Machine-learning estimates, not calculations

surrogate r2SCAN+rVV10 gives a hexagonal MoN(10-10)/tetragonal BaZrN2(001) junction (remark: this method failed a lab check: work of separation) a work of separation of 1.22 J/m².

surrogate r2SCAN+rVV10 gives a fcc Co(110)/CsCl-type YbIn(110) junction a work of separation of 2.43 J/m².

surrogate r2SCAN+rVV10 gives the Sr(001)/rock salt-type HfC(110) interface (remark: this method has passed no lab check, and failed one on pairs that react) a work of separation of 2.44 J/m².

surrogate r2SCAN+rVV10 predicts that P4/mmm CuAu(001) on Cmc21 Rb2Se3(010) (remark: this method failed a lab check: work of separation) has a work of separation of 1.28 J/m².

surrogate r2SCAN+rVV10 predicts that Pm-3m LaSn3(100) on P4/nmm WO3(001) (remark: this method failed a lab check: work of separation) has a work of separation of 1.35 J/m².

surrogate r2SCAN+rVV10 predicts that a hexagonal Ru(10-11)/hexagonal BN(0001) junction (remark: this method failed a lab check: work of separation) has a work of separation of 0.55 J/m².

surrogate r2SCAN+rVV10 gives a cubic TmAu(110)/cubic LiBr(100) junction (remark: this method failed a lab check: work of separation) a work of separation of 0.58 J/m².

surrogate r2SCAN+rVV10 predicts that Sc(0001) on ZnO(11−20) (wurtzite structure) (remark: this method failed a lab check: a work of adhesion's change between two substrates) has a work of separation of 3.77 J/m².

surrogate r2SCAN+rVV10 predicts that a tetragonal Y2BiO2(101)/rhombohedral SrSn2As2(0001) junction has a work of separation of 0.6 J/m².

surrogate r2SCAN+rVV10 gives a tetragonal Ni3P(100)/cubic TiPtSn(100) junction (remark: this method failed a lab check: work of separation) a work of separation of 3.14 J/m².

surrogate r2SCAN+rVV10 predicts that a cubic Ca(110)/orthorhombic SrHfO3(010) junction (remark: this method failed a lab check: work of separation) has a work of separation of 1.4 J/m².

surrogate r2SCAN+rVV10 predicts that F-43m InP(100) on Cmce LaOS(201) has a work of separation of 1.04 J/m².

surrogate r2SCAN+rVV10 gives an orthorhombic YGe3(010)/monoclinic NdS2(010) junction (remark: this method failed a lab check: work of separation) a work of separation of 1.98 J/m².

surrogate r2SCAN+rVV10 predicts that a TaN(10-10) (P-6m2)/orthorhombic SrN6(001) junction (remark: this method failed a lab check: work of separation) has a work of separation of 0.6 J/m².

surrogate r2SCAN+rVV10 gives an orthorhombic CaH2(011)/orthorhombic MoO3(100) junction a work of separation of 0.92 J/m².

surrogate r2SCAN+rVV10 gives a monoclinic MgV2O6(001)/rhombohedral RhF3(01-12) junction a work of separation of 1.54 J/m².

surrogate r2SCAN+rVV10 predicts that I4/mmm SnF4(001) on Fm-3m MgO(100) has a work of separation of 0.52 J/m².

surrogate r2SCAN+rVV10 predicts that F-43m CdSe(111)A on P63/mmc MnTe(0001) has a work of separation of 1.08 J/m².

surrogate r2SCAN+rVV10 gives a trigonal Ta2C(01-11)/hexagonal AlB2(10-12) junction a work of separation of 3.34 J/m².

surrogate r2SCAN+rVV10 gives a hexagonal PtSn(10-10)/orthorhombic Pt2Ge3(001) junction a work of separation of 1.86 J/m².

surrogate r2SCAN+rVV10 gives P21/m ZrSe3(001) on Fd-3m Si(100) a work of separation of 0.85 J/m².

surrogate r2SCAN+rVV10 gives a hexagonal Sr(0001)/orthorhombic MgB4(100) junction (remark: this method failed a lab check: work of separation) a work of separation of 1.69 J/m².

surrogate r2SCAN+rVV10 predicts that P63/mmc Ru(10-10) on P4/mmm TiAlN2(001) [rock salt (100)] has a work of separation of 3.86 J/m².

surrogate r2SCAN+rVV10 predicts that an A15 Nb3Te(100)/cubic ZrB12(100) junction has a work of separation of 4.95 J/m².